Approximate values from a learned model for materials that may not exist

We ran ML-r2SCAN on AgCuGeS3 (space group Cc, #9) and found that its bulk modulus is 70 GPa.

When the (01-12) surface of La6IrBr8 (space group R-3, #148) is calculated with ML-r²SCAN+rVV10, the E_vac − EF is 3.08 eV.

When glassy Ge4Ni26Se8Si5Te57 is calculated with ML-HSE06 (remark: a learned potential made the glass), the estimated energy gap excluding band tails is 1.67 eV.

When amorphous As56Te9S35 is calculated with ML-r²SCAN+D3 (remark: a learned potential made the glass), the ΔEf is 0.03 eV per atom.

When CrTi4N5 (space group P42/mbc) is calculated with ML-r2SCAN, the modulus of elasticity in shear is 199 GPa.

We ran ML-r²SCAN+rVV10 on a rock-salt TbAs(100)/tetragonal TaP(101) junction (remark: this method failed a lab check) and found that its ideal work of separation is 1.70 J m-2.

We ran ML-r2SCAN on a dilute S solute in Al (space group Fm-3m) and found that its E_sol relative to the pure solute element is 0.82 eV.

We ran ML-r²SCAN+U on Ti2ScGeO6 (space group P1, #1) and found that its me* is 5.1 m_e.

We ran ML-r2SCAN on Hf4CuN2 (space group Cmcm) and found that its formation energy is -1.22 eV per atom.

We ran ML-r²SCAN with HSE06 band edges on Tb on the In site in ZnInGaO4 (space group Cmcm, #63) (remark: further charges may be stable; 4f levels left out) and found that its charge-state transition level (0/+1) referenced to the VBM is 0.41 eV.

When the (011) surface of ZrSn2P2W (space group P21212, #18) is calculated with ML-r²SCAN+rVV10, the E_vac − EF is 4.54 eV.

We ran ML-r2SCAN on BaMg2Ga4GeSb4Se5 (space group Cm, #8) and found that its high-frequency dielectric constant ε∞ (r2SCAN) is 9.2.